monolayer HfS2 on Pb(110) by ML-r2SCAN+rVV10 with HSE06 band edges (remark: this method failed a lab check) -> Schottky barrier to the conduction band 0.24 eV
Al (111) contact to monolayer MoTe2 by ML-r2SCAN+rVV10 with HSE06 band edges (remark: this method failed a lab check) -> Schottky barrier to the conduction band 0.45 eV
WSi2 (110) contact to monolayer PdS2 by ML-r2SCAN+rVV10 with HSE06 band edges (remark: this method failed a lab check) -> Schottky barrier to the conduction band 0.72 eV
Ti2CCl2 contact to monolayer BiOI by ML-r2SCAN+rVV10 with HSE06 band edges (remark: this method failed a lab check) -> Schottky barrier to the conduction band -0.04 eV
monolayer SnO on Pd(100) by ML-r2SCAN+rVV10 with HSE06 band edges (remark: this method failed a lab check) -> Schottky barrier to the conduction band 2.08 eV
monolayer arsenene on Cd(0001) by ML-r2SCAN+rVV10 with HSE06 band edges (remark: this method failed a lab check) -> Schottky barrier to the conduction band 0.49 eV
Cr (110) contact to monolayer HfS2 by ML-r2SCAN+rVV10 with HSE06 band edges (remark: this method failed a lab check) -> Schottky barrier to the conduction band 0.49 eV
monolayer PdSe2 on MoSi2(110) by ML-r2SCAN+rVV10 with HSE06 band edges (remark: this method failed a lab check) -> Schottky barrier to the conduction band 0.82 eV
TiTe2 contact to monolayer MoSSe (Se side down) by ML-r2SCAN+rVV10 with HSE06 band edges (remark: this method failed a lab check) -> Schottky barrier to the conduction band 1.32 eV
Sb (0001) contact to monolayer ZrSe2 by ML-r2SCAN+rVV10 with HSE06 band edges (remark: this method failed a lab check) -> Schottky barrier to the conduction band 0.21 eV
Cu3Au (111) contact to monolayer BiOI by ML-r2SCAN+rVV10 with HSE06 band edges (remark: this method failed a lab check) -> Schottky barrier to the conduction band -0.45 eV
RhTe2 contact to monolayer MoSSe (Se side down) by ML-r2SCAN+rVV10 with HSE06 band edges (remark: this method failed a lab check) -> Schottky barrier to the conduction band 1.19 eV
Pb (110) contact to monolayer Sb2Te3 by ML-r2SCAN+rVV10 with HSE06 band edges (remark: this method failed a lab check) -> Schottky barrier to the conduction band -0.25 eV
NiSi2 (111) contact to monolayer MoTe2 by ML-r2SCAN+rVV10 with HSE06 band edges (remark: this method failed a lab check) -> Schottky barrier to the conduction band 0.61 eV
monolayer TiS3 on Ni(111) by ML-r2SCAN+rVV10 with HSE06 band edges (remark: this method failed a lab check) -> Schottky barrier to the conduction band 0.19 eV
monolayer h-BN on NbC(100) by ML-r2SCAN+rVV10 with HSE06 band edges (remark: this method failed a lab check) -> Schottky barrier to the conduction band 2.13 eV
Ir (100) contact to monolayer ZrS2 by ML-r2SCAN+rVV10 with HSE06 band edges (remark: this method failed a lab check) -> Schottky barrier to the conduction band 0.75 eV
Pb (100) contact to monolayer Bi2Se3 by ML-r2SCAN+rVV10 with HSE06 band edges (remark: this method failed a lab check) -> Schottky barrier to the conduction band -0.82 eV
monolayer MoS2 on Sb(01-12) by ML-r2SCAN+rVV10 with HSE06 band edges (remark: this method failed a lab check) -> Schottky barrier to the conduction band 0.33 eV
HfTe2 contact to monolayer MoSi2N4 by ML-r2SCAN+rVV10 with HSE06 band edges (remark: this method failed a lab check) -> Schottky barrier to the conduction band 1.24 eV
Td-MoTe2 contact to monolayer SnO by ML-r2SCAN+rVV10 with HSE06 band edges (remark: this method failed a lab check) -> Schottky barrier to the conduction band 2.51 eV
monolayer BiOBr on HfTe2 by ML-r2SCAN+rVV10 with HSE06 band edges (remark: this method failed a lab check) -> Schottky barrier to the conduction band 0.00 eV
Sn (100) contact to monolayer PtTe2 by ML-r2SCAN+rVV10 with HSE06 band edges (remark: this method failed a lab check) -> Schottky barrier to the conduction band 0.68 eV
NbC (100) contact to monolayer GeSe by ML-r2SCAN+rVV10 with HSE06 band edges (remark: this method failed a lab check) -> Schottky barrier to the conduction band 0.49 eV
Os (10-10) contact to monolayer Sb2Te3 by ML-r2SCAN+rVV10 with HSE06 band edges (remark: this method failed a lab check) -> Schottky barrier to the conduction band -0.06 eV
VTe2 contact to monolayer antimonene by ML-r2SCAN+rVV10 with HSE06 band edges (remark: this method failed a lab check) -> Schottky barrier to the conduction band 1.23 eV
Ag (111) contact to monolayer GeS by ML-r2SCAN+rVV10 with HSE06 band edges (remark: this method failed a lab check) -> Schottky barrier to the conduction band 0.90 eV
ZrN (100) contact to monolayer GaTe by ML-r2SCAN+rVV10 with HSE06 band edges (remark: this method failed a lab check) -> Schottky barrier to the conduction band 0.30 eV
monolayer MoSi2N4 on PdBi2 by ML-r2SCAN+rVV10 with HSE06 band edges (remark: this method failed a lab check) -> Schottky barrier to the conduction band 0.16 eV
Td-WTe2 contact to monolayer WSi2N4 by ML-r2SCAN+rVV10 with HSE06 band edges (remark: this method failed a lab check) -> Schottky barrier to the conduction band 1.58 eV
1T-TaSe2 contact to monolayer GaTe by ML-r2SCAN+rVV10 with HSE06 band edges (remark: this method failed a lab check) -> Schottky barrier to the conduction band 1.27 eV
monolayer Bi2Se3 on ZrC(100) by ML-r2SCAN+rVV10 with HSE06 band edges (remark: this method failed a lab check) -> Schottky barrier to the conduction band -0.85 eV